Surrogate-model predictions

crystal, space group, case, theory, result
4H-CSi, #186, B–Li defect pair (B_C–Li_i), surrogate HSE06, "complex binding energy (B_C (q = 0) + Li_i (q = +1) → (B_C–Li_i) (q = +1), energy released on pairing) 0.63 eV"
quartz (O2Si), #154, Lu–vacancy defect pair (Lu_Si–v_Si), estimated HSE06, "complex binding energy (Lu_Si (q = -1) + v_Si (q = -2) → (Lu_Si–v_Si) (q = -3), energy released on pairing) 1.05 eV"